Estimates, from a fitted model

ML-estimated highest phonon frequency [THz]
Lu(TeO₃)F 22.8
La₄In₃ (I4̄3d, #220) 4.43
Y₃Al₅Te₁₂ 10.1
P63/mmc In5C3N 25.5
Cs₃Ce₂I₉ 4.09
AgV2As5 9.50
MnCRb₂ (P6₃/mmc, #194) 21.6
Ca₂SrMoO₆ 23.3
CaMgF₄ (I4₁/a, #88) 14.8
potassium hexafluorostannate (K₂SnF₆) (Fm3̄m, #225) 17.4
Sc₇CdCl₁₂ 10.4
CsFeO₂ 21.2
Os₂C (P6₃/mmc, #194) 16.2
Li₂In₂Pt (P3̄m1, #164) 11.1
P4132 Mg2Mo3Si 13.1
diiodine trioxide (I₂O₃) 21.6
In₂CuBiSe₆ 6.58
MnGa₃ 8.16
PdCaO₂ 17.6
Cl₂O₅ 35.8
C2/c NaVGe0.3Si1.7O6 31.4
LiTeZrP 11.8
Ba2Mn2.82Se0.18Sb2O2 11.1
Ba₂PrFe₃O₈ 20.1